formula & space group & system & theory & remark & result \\
\hline
GaN covered by a-Ta2Zr2O9 & - & - & ML-r²SCAN with hybrid band edges & a learned potential made the glass; this method failed a lab check & conduction band discontinuity ΔE_c (positive if higher in the insulator) 1.32 eV \\
monoclinic Cs2NpO2Cl4 & #12 & - & ML-r²SCAN+rVV10 & - & effective hole mass 16.0 m₀ \\
rhombohedral Re3O2 & #167 & (0001)-oriented surface & ML-r2SCAN & - & WF 5.97 eV \\
orthorhombic KHf5In4Sn4Au6 & #38 & - & ML-r²SCAN+rVV10, from the Fermi surface & - & mean plasma energy ħω_p 2.75 eV \\
monoclinic Sr3Be4Si4B4O21 & #9 & - & ML-r²SCAN and HSE06 & - & high-frequency relative permittivity 2.78 \\
trigonal In2SiS & #156 & (10-10)-oriented surface & ML-r²SCAN+rVV10 & - & surface energy per unit area 0.63 J m⁻² \\
IrO2(100)/MnS(100) interface & - & - & ML-r²SCAN+rVV10 with HSE06 band edges & this method failed a lab check & Φ_Bn 1.86 eV \\
triclinic As2O3 & #2 & (121)-oriented surface & ML-r²SCAN+rVV10 & - & surface energy per unit area 0.23 J m⁻² \\
rhombohedral HfTaY2 & #160 & - & ML-r2SCAN & - & bulk elastic modulus 68 GPa \\
Be(0001)/MoN(0001) & - & - & ML-r²SCAN+rVV10 & this method failed a lab check & ideal work of separation 3.31 J m⁻² \\
tetragonal YCuOSe & #129 & Ti substituting for Cu & ML-DD-RSH-CAM & further charges may be stable & (0/+1) CTL above the VBM 2.09 eV \\
orthorhombic VH15C18O4 & #61 & - & ML-r²SCAN+rVV10 & - & estimated band-gap energy 1.94 eV \\
amorphous Si-Mg-O-N (cation ratio Si:Mg = 53:47, N/(N+O) = 0.29) & - & - & ML-r2SCAN & a learned potential made the glass & formation energy per atom -2.34 eV atom⁻¹ \\
monoclinic HfCo3Si2 & #12 & (010)-oriented surface & ML-r2SCAN & - & WF 4.42 eV \\
amorphous YSiZrOx (Y:Si:Zr = 43:32:25) & - & - & ML-r²SCAN with HSE06's shift & a learned potential made the glass; this method failed a lab check & estimated E_g (Tauc) 5.60 eV \\
amorphous As–Sb–Te–Se (21 at.% As, 15 at.% Sb, 35 at.% Te and 29 at.% Se) & - & - & ML-r²SCAN+rVV10 & a learned potential made the glass & density (d) 5.26 g/cm3 \\
amorphous HfZrAlTiOx (Hf:Zr:Al:Ti = 64:19:10:7) & - & - & ML-r²SCAN+rVV10 & a learned potential made the glass & formation energy per atom -3.64 eV atom⁻¹ \\
SrLaAgSn & Cm & (010) surface & ML-r2SCAN & - & surface energy per unit area 0.78 J m⁻² \\
orthorhombic ZnO & #31 & N substituting for O & an ML model of the study of a defect (r²SCAN+rVV10, against HSE06's band edges) & further charges may be stable & ΔE_f of the defect at midgap under optimal growth conditions for its formation 2.43 eV \\
Cu(110)/Lu2Ti2O7(110) interface & - & - & ML-r²SCAN+rVV10 with HSE06 band edges & this method failed a lab check & Φ_Bn 0.67 eV \\
Ba0.5Sr0.5ZrO3/SrHf0.25Ti0.75O3 on PbHf0.25Ti0.75O3(001) & - & - & an ML model of a dielectric-dependent hybrid+SOC & this method failed a lab check & conduction band discontinuity ΔE_c (positive if higher in the second layer) -1.37 eV \\
orthorhombic TaSnSb & #65 & - & ML-r2SCAN & - & rigidity modulus 70 GPa \\
hexagonal Zn6SeS5 & #186 & (10-10)-oriented surface & ML-r²SCAN+rVV10 & - & ionization energy 6.12 eV \\
RuAl(110)/1L-SnS contact & - & - & ML-r²SCAN+rVV10 & - & unrelaxed work of separation W_sep 2.47 J m⁻² \\